Estimates for ideal, clean interfaces

We ran surrogate r2SCAN+rVV10 on Sc(0001) on NiGe(210) (MnP structure) (remark: this method has passed no lab check, and failed one on pairs that react) and found that its work of separation W$_{sep}$ is 3.19 J/m^2.
When the Ag$_{3}$Sn(001) (Pmmn)/Ho$_{2}$O$_{2}$Se(01-11) (P-3m1) interface is calculated with surrogate r2SCAN+rVV10 (remark: this method failed a lab check: work of separation), the work of separation W$_{sep}$ is 0.78 J/m^2.
We ran surrogate r2SCAN+rVV10 on the HfIr$_{3}$(110) (Pm-3m)/La$_{2}$O$_{2}$S(01-11) (P-3m1) interface (remark: this method failed a lab check: work of separation) and found that its work of separation W$_{sep}$ is 1.93 J/m^2.
When the Sr$_{3}$BiN(110) (Pm-3m)/CaTiO$_{3}$(100) (Pnma) interface is calculated with surrogate r2SCAN+rVV10, the work of separation W$_{sep}$ is 0.94 J/m^2.
When the Hf$_{5}$Te$_{4}$(100) (I4/m)/CdTe(110) (F-43m) interface is calculated with surrogate r2SCAN+rVV10 (remark: this method failed a lab check: work of separation), the work of separation W$_{sep}$ is 0.4 J/m^2.
We ran surrogate r2SCAN+rVV10 on the Nb$_{3}$Au(110) (Pm-3n)/NaAlF$_{4}$(010) (Cmcm) interface (remark: this method failed a lab check: work of separation) and found that its work of separation W$_{sep}$ is 0.61 J/m^2.
When the Nb$_{2}$O$_{5}$(001) (C2/c)/PbBr$_{2}$(101) (Pnma) interface is calculated with surrogate r2SCAN+rVV10, the work of separation W$_{sep}$ is 0.43 J/m^2.
When the VP(10-10) (P6$_{3}$/mmc)/Ag$_{3}$Sn(001) (Pmmn) interface is calculated with surrogate r2SCAN+rVV10, the work of separation W$_{sep}$ is 1.5 J/m^2.
We ran surrogate r2SCAN+rVV10 on Pm-3m YMg(111) on R-3m LiRhO2(0001) (remark: this method failed a lab check: work of separation) and found that its work of separation W$_{sep}$ is 2.33 J/m^2.
We ran surrogate r2SCAN+rVV10 on the Mo$_{5}$Si$_{3}$(110) (I4/mcm)/TiIr$_{3}$(110) (Pm-3m) interface and found that its work of separation W$_{sep}$ is 5.64 J/m^2.
We ran surrogate r2SCAN+rVV10 on the BaZnO$_{2}$(10-10) (P3$_{1}$21)/BaZnOS(110) (Cmcm) interface and found that its work of separation W$_{sep}$ is 1.93 J/m^2.
We ran surrogate r2SCAN+rVV10 on the Re(0001) (P6$_{3}$/mmc)/CaO(100) (Fm-3m) interface (remark: this method failed a lab check: work of separation) and found that its work of separation W$_{sep}$ is 1.15 J/m^2.
We ran surrogate r2SCAN+rVV10 on Pm-3m Ba3SnO(111) on I4/mmm Y2BiO2(101) and found that its work of separation W$_{sep}$ is 1.51 J/m^2.
When I4/mmm Pt2Si(101) on Cmc21 WP2(010) is calculated with surrogate r2SCAN+rVV10, the work of separation W$_{sep}$ is 1.83 J/m^2.
When the ScS(100) (Fm-3m)/Zr$_{3}$GeO$_{8}$(001) (I-42m) interface is calculated with surrogate r2SCAN+rVV10 (remark: this method failed a lab check: work of separation), the work of separation W$_{sep}$ is 1.84 J/m^2.
When the SnSb$_{2}$Te$_{4}$(0001) (R-3m)/AlP(111)B (F-43m) interface is calculated with surrogate r2SCAN+rVV10, the work of separation W$_{sep}$ is 0.52 J/m^2.